# ML estimates for real and hypothetical materials

## IrAs<sub>3</sub> (100) covered by Sc<sub>3</sub>InN (111)
ML-r²SCAN+rVV10 with HSE06 band edges results
remark: this method failed a lab check
φ<sub>Bn</sub>: 1.07 eV

## Sr4Bi2O (I4mm), N on O's site
an ML model of the study of a defect (r²SCAN+rVV10, against HSE06's band edges) results
remark: further charges may be stable
ΔH<sub>f</sub> of the defect at E<sub>F</sub> = E<sub>VBM</sub> + E<sub>g</sub>/2 in its most favorable growth limit: -0.16 eV

## LaScO3/Ba0.5Sr0.5Hf0.75Ti0.25O3 on LaScO3(001)
an ML model of a dielectric-dependent hybrid + spin-orbit coupling results
remark: this method failed a lab check
VBO (LaScO<sub>3</sub> relative to Ba<sub>0.5</sub>Sr<sub>0.5</sub>Hf<sub>0.75</sub>Ti<sub>0.25</sub>O<sub>3</sub>): 0.21 eV

## MgZr<sub>2</sub>O<sub>5</sub> (Cmcm), oxygen vacancy (VO)
ML-r²SCAN with HSE06 band edges results
remark: further charges may be stable
(-/0) level relative to the valence band maximum: 5.43 eV